Surrogate-model predictions

{"compound": "tetragonal V3B2(201) on a cubic SrTl(100) substrate", "method": "ML-estimated r²SCAN+rVV10", "work of separation [J m⁻²]": 2.12}
{"compound": "Ag(111) on HfO2(−111) (baddeleyite structure)", "method": "ML-estimated r²SCAN+rVV10", "remark": "this method failed a lab check: a work of adhesion's change between two substrates", "work of separation [J m⁻²]": 0.76}
{"compound": "Fm-3m Rh(110) on Pnma Ir2Si(100)", "method": "ML-estimated r²SCAN+rVV10", "work of separation [J m⁻²]": 5.17}
{"compound": "Pm-3m ScRh3(100) on P6/mmm AlB2(10-12)", "method": "ML-estimated r²SCAN+rVV10", "work of separation [J m⁻²]": 5.08}
{"compound": "cubic ThTe(100) on a tetragonal Zr5Te4(110) substrate", "method": "ML-estimated r²SCAN+rVV10", "work of separation [J m⁻²]": 2.18}
{"compound": "cubic Cu(111) on a trigonal B2O3(01-11) substrate", "method": "ML-estimated r²SCAN+rVV10", "remark": "this method failed a lab check: work of separation", "work of separation [J m⁻²]": 0.38}
{"compound": "P6/mmm MgB2(10-11) on P-3m1 TiS2(0001)", "method": "ML-estimated r²SCAN+rVV10", "remark": "this method failed a lab check: work of separation", "work of separation [J m⁻²]": 1.32}
{"compound": "rhombohedral As(0001) on a cubic CaF2(111) substrate", "method": "ML-estimated r²SCAN+rVV10", "remark": "this method failed a lab check: work of separation", "work of separation [J m⁻²]": 0.35}